Neural-network predictions for possibly hypothetical materials

ML-DFT-r2SCAN gives CsNiSr (space group C2/m) a plasma frequency of 2.08 eV. ML-DFT-r2SCAN predicts that BeO₄Y₂ (space group Cmcm) has a mean lattice thermal conductivity with one isotope of each element at 300 K by the Boltzmann equation in r2SCAN of 6.3 W/(m K). ML-r²SCAN+U predicts that MnO₈P₂Ti (space group R3) has an estimated band gap of 1.71 eV. ML-r²SCAN+rVV10 gives C₁₇H₁₁ClO₂ (space group P2₁) a mean electron mass of 7.0 m_e.